# Neural-network predictions for real and hypothetical materials

Compound & Space group & Theory & Remark & Highest optical phonon frequency at Γ [1/cm] \\
\hline
Ba2Sr4V3Re3O18 & P31m & ML-r2SCAN+U & without LO-TO splitting & 802 \\
La4CoRu & P21/c & ML-r²SCAN & without LO-TO splitting & 155 \\
tetragonal Al$_2$Te$_4$Zn & P$\bar{4}$2m & ML-r2SCAN+rVV10 & without LO-TO splitting & 347 \\
monoclinic Se$_6$TeTi$_2$ & C2/m & ML-r2SCAN+rVV10 & without LO-TO splitting & 293 \\